Task: estimate the ML-r²SCAN result for Al<sub>5</sub>Au<sub>3</sub>Mg<sub>2</sub> [Cmc2<sub>1</sub>].
Answer: ΔH<sub>f</sub> -0.4 eV per atom